- Pt₅VTi₂ (Ibam, No. 72): ML-DFT-r2SCAN shear modulus μ 99 GPa
- Ti2Pt3Co3 (R32): ML-DFT-r2SCAN shear modulus μ 86 GPa
- Rh₄Cd₂ScGd (Fm3̄m, No. 225): ML-DFT-r2SCAN shear modulus μ 53 GPa
- ordered Y₄Sn₀.₅Ge₂.₅ (I4̄, No. 82): ML-DFT-r2SCAN shear modulus μ 43.1 GPa
- ordered Cd₀.₈Zn₀.₂S (R3m, No. 160): ML-r2SCAN+rVV10 shear modulus μ 18.2 GPa
- Sn₁₃Pt₂₀ (C2, No. 5): ML-DFT-r2SCAN shear modulus μ 41.8 GPa
- Ti₂Hf₂GeC₃ (P6₃/mmc, No. 194): ML-DFT-r2SCAN shear modulus μ 140 GPa
- UFe₂Te₂O₈ (P1̄, No. 2): ML-DFT-r2SCAN shear modulus μ 27.9 GPa
- LaRh₆SbBi₃ (P6̄m2, No. 187): ML-DFT (LDA) shear modulus μ 51 GPa
- RhPtNbGe (I4̄m2, No. 119): ML-DFT-r2SCAN shear modulus μ 58 GPa
- Mg18GeSe6S13 (R3): ML-r2SCAN+rVV10 shear modulus μ 42.7 GPa
- MoSc₂C₃ (I4/mmm, No. 139): ML-DFT-r2SCAN shear modulus μ 143 GPa
- GaZnHgCuTe₄ (I4̄, No. 82): ML-DFT-r2SCAN shear modulus μ 22.7 GPa
- Lu₆TeS₂O₆ (R3̄m, No. 166): ML-DFT-r2SCAN shear modulus μ 60 GPa
- CdNbSbH₄O₄ (Pmc2₁, No. 26): ML-r2SCAN+rVV10 shear modulus μ 20.8 GPa
- La3Y2S7 (Cm): ML-DFT-r2SCAN shear modulus μ 35.9 GPa
- ordered Si₀.₅Sn₀.₅Zr₂ (Cmmm, No. 65): ML-DFT-r2SCAN shear modulus μ 52 GPa
- Al3Zn2Cu3W3O20 (C2/m): ML-DFT-r2SCAN shear modulus μ 90 GPa
- Zn₄Si₈NiPt₁₇ (P3̄m1, No. 164): ML-DFT-r2SCAN shear modulus μ 61 GPa
- AlLiSe₂ (I4̄2d, No. 122): ML-r2SCAN+rVV10 shear modulus μ 19.6 GPa
- Pt₃Y₂Ge₂ (Pbam, No. 55): ML-DFT-r2SCAN shear modulus μ 63 GPa
- Cs2YGaBr6 (P21/c): ML-r2SCAN+rVV10 shear modulus μ 7.7 GPa
- Al₂MgIr₂ (P4/mbm, No. 127): ML-DFT-r2SCAN shear modulus μ 77 GPa
- HgRb₂Te₂ (I4̄2d, No. 122): ML-r2SCAN+rVV10 shear modulus μ 8.0 GPa
- IrTlZrSO₇ (P1̄, No. 2): ML-DFT-r2SCAN shear modulus μ 24.1 GPa
- Rb8Mg7Hg21S32 (P-3m1): ML-r2SCAN+rVV10 shear modulus μ 13.5 GPa
- NbU₂C₂ (C2/c, No. 15): ML-DFT-PBEsol shear modulus μ 80 GPa
- FeCe₃Ca₃O₁₂ (R3̄, No. 148): ML-DFT-r2SCAN shear modulus μ 55 GPa
- 6H-perovskite Ru₂NiBa₃O₉: ML-r2SCAN+U shear modulus μ 58 GPa
- Sc₃SmAs₂Cl₆F₁₂ (Pm, No. 6): ML-r2SCAN+rVV10 shear modulus μ 14.4 GPa
- Pr₆P₅ (C2/m, No. 12): ML-r2SCAN+rVV10 shear modulus μ 42.4 GPa
- V₆Pd₆Ti₃CaSr₂ (P3m1, No. 156): ML-DFT-r2SCAN shear modulus μ 31.7 GPa